GdGaTe3 (space group Cc), tin-for-gadolinium substitution by ML-r2SCAN+rVV10 with HSE06 band edges (remark: further charges may be stable) → transition level above valence band (+1/0) 0.40 eV
Ag3TaTe4 (space group P-43m), native silver interstitial by ML-r2SCAN+rVV10 with HSE06 band edges (remark: further charges may be stable) → transition level above valence band (+1/0) 1.33 eV
Ba2Sn (space group Pnma), praseodymium-for-barium substitution by ML-HSE (remark: further charges may be stable; 4f levels left out) → transition level above valence band (+1/0) 0.31 eV
Zn2MoO5 (space group Immm), aluminum-for-zinc substitution by ML-DD-RSH-CAM (remark: further charges may be stable) → transition level above valence band (+1/0) 3.63 eV
PtS2 (space group R-3m), interstitial Li by ML-DD-RSH-CAM (remark: further charges may be stable) → transition level above valence band (+1/0) 1.65 eV
Sc2S3 (space group P-1), nitrogen-for-sulfur substitution by ML-r2SCAN with HSE06 band edges (remark: further charges may be stable) → transition level above valence band (+1/0) 0.16 eV
Ge5Si11 (space group P1), Al on Ge's site by ML-HSE (remark: further charges may be stable) → transition level above valence band (+1/0) 0.01 eV
CuRhO2 (space group R-3m), interstitial H by ML-HSE (remark: further charges may be stable) → transition level above valence band (+1/0) 0.60 eV